At the ML-r²SCAN level, Li dissolved in Pt at 550 K shows a grain-boundary segregation free energy ΔG_seg of 0.01 eV.
According to ML-r²SCAN, Bi in Ag at 450 K has a grain-boundary segregation free energy ΔG_seg of -0.36 eV.
According to ML-r²SCAN, Zr dissolved in Ru at 800 K has a grain-boundary segregation free energy ΔG_seg of -0.61 eV.
According to ML-r²SCAN, Re dissolved in Pt at 700 K has a grain-boundary segregation free energy ΔG_seg of 0.00 eV.
According to ML-r²SCAN, Ru dissolved in Al at 500 K has a grain-boundary segregation free energy ΔG_seg of -0.48 eV.
According to ML-r²SCAN, Ba dissolved in Cu at 700 K has a grain-boundary segregation free energy ΔG_seg of -2.29 eV.
At the ML-r²SCAN level, Li dissolved in Ta at 400 K shows a grain-boundary segregation free energy ΔG_seg of -0.86 eV.
At the ML-r²SCAN level, Tl dissolved in Mo at 900 K shows a grain-boundary segregation free energy ΔG_seg of -1.31 eV.
According to ML-r²SCAN, Ni in Ti at 600 K has a grain-boundary segregation free energy ΔG_seg of -0.63 eV.
At the ML-r²SCAN level, Tl dissolved in Cu at 700 K shows a grain-boundary segregation free energy ΔG_seg of -0.73 eV.
At the ML-r²SCAN level, K dissolved in Ta at 600 K shows a grain-boundary segregation free energy ΔG_seg of -1.77 eV.
According to ML-r²SCAN, Tl in Ni at 600 K has a grain-boundary segregation free energy ΔG_seg of -0.98 eV.
According to ML-r²SCAN, Mo dissolved in Ru at 550 K has a grain-boundary segregation free energy ΔG_seg of -0.16 eV.
At the ML-r²SCAN level, Au dissolved in Pt at 400 K shows a grain-boundary segregation free energy ΔG_seg of -0.19 eV.
At the ML-r²SCAN level, Rh dissolved in Ni at 900 K shows a grain-boundary segregation free energy ΔG_seg of -0.24 eV.
At the ML-r²SCAN level, Mg dissolved in Ti at 600 K shows a grain-boundary segregation free energy ΔG_seg of -0.17 eV.
At the ML-r²SCAN level, Te dissolved in Cu at 900 K shows a grain-boundary segregation free energy ΔG_seg of -0.91 eV.
At the ML-r²SCAN level, Sb in Rh at 550 K shows a grain-boundary segregation free energy ΔG_seg of -0.68 eV.
According to ML-r²SCAN, Pb in Au at 600 K has a grain-boundary segregation free energy ΔG_seg of -0.47 eV.
At the ML-r²SCAN level, Cd dissolved in Mo at 900 K shows a grain-boundary segregation free energy ΔG_seg of -0.97 eV.
According to ML-r²SCAN, Mg dissolved in Mo at 750 K has a grain-boundary segregation free energy ΔG_seg of -0.50 eV.
At the ML-r²SCAN level, Co in hcp Co at 850 K shows a grain-boundary segregation free energy ΔG_seg of -0.10 eV.
At the ML-r²SCAN level, La dissolved in W at 550 K shows a grain-boundary segregation free energy ΔG_seg of -2.70 eV.
According to ML-r²SCAN, Sr dissolved in Ru at 700 K has a grain-boundary segregation free energy ΔG_seg of -1.66 eV.